# Neural-network predictions (not first-principles results)

According to ML-r2SCAN+rVV10 with HSE06 band edges, R-3m Ba3Nb2O8(01-12) on P42/mnm SnO2(100), fit 2 has a conduction band offset of the film with respect to the substrate of 3.8 eV.